fwiw the ML-estimated lattice parameter c of Ca$_4$Ce$_2$Ag$_3$P$_5$ [P6$_3$/mmc, No. 194] is 10.39 Angstrom

fwiw the ML-estimated lattice parameter c of ScV$_6$Mg$_6$ [P6/mmm, No. 191] is 6.83 Angstrom